Estimates, from a fitted model

Columns: ML-estimated energy gap [eV]; ML-estimated bulk modulus K [GPa]
YbH2I2N: 2.53, 20
tetragonal ZnAg2GeTe4 (#121): 0.67, 44
Be3Mn4Si3STe12: 1.46, 40
monoclinic SrNaBO3 (#12): 5.82, 73
Na0.2Tl1.8Hg3Se4: 1.52, 26
GdAl3B3.4Mn0.6O12: 4.36, 190
Ge0.99O0.01 (Fd-3m): 0.62, 72
K1.8Rb0.2SrC2O6: 6.16, 40